# Values estimated by a neural network

Calculations on amorphous K62Sn29Ge9 oxide with ML-r2SCAN+rVV10 (remark: a learned potential made the glass) yield a bond length (mean) of 2.516 Å.
With ML-r2SCAN meta-GGA, we obtain for Co-B-Si-Y glass (29 at.% B, 7 at.% Si and 4 at.% Y, balance Co) (remark: a learned potential made the glass) a ⟨CN⟩ of 11.6.
Calculations on substitutional Mg on the Sc site (Mg_Sc) in orthorhombic Sc₂SeS₂ in No. 71 (under the most favorable growth conditions for the defect) with ML-r2SCAN with HSE06 band edges (remark: further charges may be stable) yield an E_f(q = +2, E_F = E_VBM) of 1.36 eV.
With ML-r2SCAN+U, we obtain for orthorhombic CuCoO₄ in No. 30 a product of resistivity and mean free path of 44.6 ×10⁻¹⁶ Ω m².
With ML-r2SCAN meta-GGA, we obtain for orthorhombic AlTh₂Pd₂Zn₂ in No. 47 an Im ε_inter at ħω = 1.5 eV of 29.1.
With ML-r2SCAN meta-GGA, we obtain for monoclinic Y₂AuAs₂ in No. 12 a Fermi velocity v_F (rms) of 4.39 ×10⁵ m/s.
With ML-r2SCAN+rVV10 with HSE06 band edges, we obtain for the SnO₂(110)/CaO(100) interface a conduction-band offset (SnO₂ minus CaO) of -4.57 eV.
With ML-r2SCAN meta-GGA, we obtain for monoclinic Mg₂Sr₃Ca in No. 15 a DOS at the Fermi level of 1.00 per eV per atom.